Machine-learned estimates follow: all values approximate what the named method would give, and none is a calculation or measurement. Some random noise has been added.

The table lists the ML-predicted r2SCAN+rVV10 film-substrate work of separation (including relaxation, with the impurity remaining on the surface where it is more stable) for the Ru(0001)/β-YF3-type YF3(001) junction incorporating 12.6 atoms of Cl per square nanometre (remark: this method failed a lab check: a work of adhesion's change between two substrates) as 0.52 J/m².
Entry for the interface between Sn(100) and B-ended ZrB2(0001) (aluminium diboride structure) containing an amount of Mg equivalent to 1/2 ML (remark: this method has passed no lab check, and failed one on pairs that react): ML-predicted r2SCAN+rVV10 relaxed adhesion energy (work per area to split the interface, minimized over which surface keeps the impurity) = 1.7 J/m².
Applied to the nearest-neighbour pair of interstitial C and Ti at a site normally held by Ge in Ge, ML-predicted HSE06 gives the defect-pair binding energy (all species neutral, positive for attraction) as 2.41 eV.
According to ML-predicted HSE06, the interstitial trapping energy for the BV cluster in Si (Fd-3m) after capturing a single Ti interstitial (remark: all defects neutral) equals 3.66 eV.
Here the neutral-state binding energy for W on the Si sublattice and Sr substituting for Si in adjacent positions in the SiGe (F-43m) lattice is given by ML-predicted HSE06 as 0.8 eV.
Result for the C_Si substitutional defect at the interface of PtSn (relaxed from COD 1539840) on Si(110) (remark: an idealized interface), ML-predicted r2SCAN level, bulk-to-interface segregation energy: -1.1 eV.
For the relaxed work of separation (impurity left on the energetically preferred surface) of Sn(100) on ZrSiO4(101) (zircon structure) with Cr at a coverage of 1/4 ML between them (remark: this method failed a lab check: a work of adhesion's change between two substrates), ML-predicted r2SCAN+rVV10 yields 1.28 J/m².
Checked the ML-predicted r2SCAN best-site segregation energy (interface minus semiconductor interior) for an extra Ti atom between lattice sites sitting between the Au (fcc) film and the Ge(001) surface (remark: an idealized interface) and got -2.7 eV.
For Se on the Si sublattice where YS meets Si(111) (remark: an idealized interface), the segregation energy per atom (most stable interface position minus a position inside the semiconductor) at the ML-predicted r2SCAN level of theory is -1.65 eV.
